Rough figures, taken from calculations and perturbed at random.

For V_{O}–Ge_{Al} in α-Al2O3 (R-3c) (remark: Ge_Al–v_O can rearrange into a lower defect), the approximate r²SCAN transition level ε(0/-1) measured from the VBM is 5.74 eV.
Entry for the Co–vacancy pair moving on the W sublattice in W: approximate r²SCAN diffusion activation energy Q = 5.4 eV.
Note that the approximate HSE migration barrier for 3D diffusion for Co_{i} migration in cuprite Cu2O (Pn-3m, q=+1, unpaired electrons: 2) (remark: The search reached its limit of time before it had tried every likely hop, so a lower path is likelier than usual) is about 0.5 eV.
We consider Sb incorporated on the As sublattice at the In0.25Ga0.75As-on-GaAs(001) interface (1.56×10¹⁴ atoms/cm²), for which the approximate HSE partition energy in In0.25Ga0.75As relative to GaAs is about 0.12 eV.
At the approximate HSE level, the association energy (isolated defects minus complex) for Fermi level in the middle of the gap for interstitial H next to interstitial H in alpha-SnO (P4/nmm) is about 0.7 eV.
Evaluating the Ec(Bi2O2Se) - Ec(CaF2) for Bi2O2Se(101) on top of CaF2(111) with approximate r²SCAN+rVV10 with HSE06 band edges gives about -3.39 eV.
Question: For nitrogen replacing germanium or silicon at the interface between the Ge layer and the Si0.25Ge0.75(001) substrate (0.79×10¹⁴ atoms/cm²) (remark: another sort of site lies lower; the alloy is an ordered stand-in), what is the interface segregation energy with respect to a bulk-like site in Si0.25Ge0.75 in approximate r²SCAN? Answer: about -0.1 eV.
